Learned estimates of DFT results for known or invented materials

Sc2Tl9Ga14P49 (11-1) surface [C2], from the bulk band edges by ML-DFT (r2SCAN) => ionisation energy 4.98 eV